Surrogate-model predictions

Cmcm Zr3AlN(001) on Fd-3m LiGa(111)
functional: surrogate r²SCAN+rVV10
work of separation: 2 J/m^2